Estimates, from a fitted model

# ML-estimated volume per atom [Å³]; ML-estimated enthalpy of formation [eV/atom]
Pu<sub>2</sub>CoTeO<sub>6</sub>: 13.67 -2.46
K2RbPuS6: 28.0 -1.30
Th0.96Gd0.04Ni: 21.7 -0.43
Sr5UH2Br2O6: 17.98 -2.80
PaCRhF<sub>11</sub>: 14.42 -2.71
Rb6Tl2Pa3F23: 17.30 -3.42
Np3S4: 21.7 -1.94
Cs<sub>3</sub>NpSi<sub>2</sub>W<sub>2</sub>O<sub>14</sub>: 17.55 -2.71